Estimates, from a fitted model

For each compound: ML-estimated modulus of rigidity [GPa]; ML-estimated Debye temperature [K]; ML-estimated enthalpy of formation from the elements [eV/atom]; ML-estimated bulk modulus [GPa]; ML-estimated atomic volume Ω [Å³]
C1 Ga1 Mn2, 82, 478, -0.15, 150, 11.54
Cr1 Eu1 Na1 O6 W1, 79, 451, -2.6, 150, 11.73
Ge3Pd, 41.1, 303, -0.22, 110, 17.63
Ba2 O7 Tl3 Y1, 38.2, 262, -2.1, 90, 16.90
B1 Sn1 W1, 109, 368, -0.11, 190, 14.39
O2 Pt1 Zn1, 64, 353, -1.1, 200, 11.53
I2 Ni1 O8, 31.7, 317, -0.39, 49, 13.46
Si2 Ti2 W15, 139, 358, -0.14, 300, 15.29